ML-r²SCAN+rVV10 with HSE06 band edges predicts that a hexagonal MoTe2 (0001)/cubic Dy2O3 (110) junction (remark: 4f levels left out) has a valence-band offset (film minus the substrate) of 1.1 eV. ML-r²SCAN+rVV10 with HSE06 band edges gives P-4m2 Ga2AsP(112) [zincblende (110)] on Pnma WO3(100) a valence-band offset (film minus the substrate) of 2.9 eV. ML-r²SCAN+rVV10 with HSE06 band edges gives an orthorhombic AlInN2 (010) [wurtzite (10-10)]/hexagonal MoSe2 (0001) junction a valence-band offset (film minus the substrate) of -0.5 eV. ML-r²SCAN+rVV10 with HSE06 band edges predicts that a cubic MgAl2O4 (100)/cubic TiCoSb (100) junction has a valence-band offset (film minus the substrate) of -3.9 eV. ML-r²SCAN+rVV10 with HSE06 band edges predicts that a cubic NaF (100)/hexagonal AgCoO2 (0001) junction has a valence-band offset (film minus the substrate) of -4.5 eV. ML-r²SCAN+rVV10 with HSE06 band edges gives a trigonal SiO2 (10-10)/monoclinic YTaO4 (001) junction a valence-band offset (film minus the substrate) of -1.0 eV. ML-r²SCAN+rVV10 with HSE06 band edges predicts that a cubic SrS (100)/orthorhombic As2SO6 (001) junction has a valence-band offset (film minus the substrate) of 2.4 eV. ML-r²SCAN+rVV10 with HSE06 band edges predicts that a rhombohedral ZrCl2 (0001)/cubic BaZrO3 (110) junction has a valence-band offset (film minus the substrate) of 2.7 eV. ML-r²SCAN+rVV10 with HSE06 band edges predicts that a cubic KI (110)/hexagonal K3As (0001) junction has a valence-band offset (film minus the substrate) of -3.3 eV. ML-r²SCAN+rVV10 with HSE06 band edges predicts that a rhombohedral RbTbSe2 (10-11)/orthorhombic MgTe2O5 (001) junction (remark: 4f levels left out) has a valence-band offset (film minus the substrate) of 0.3 eV. ML-r²SCAN+rVV10 with HSE06 band edges predicts that Pm-3m KMgF3(100) on Pnnm FeAs2(010), fit 2 has a valence-band offset (film minus the substrate) of -3.2 eV. ML-r²SCAN+rVV10 with HSE06 band edges gives a monoclinic Ta2O5 (110)/hexagonal GaS (0001) junction a valence-band offset (film minus the substrate) of -0.8 eV.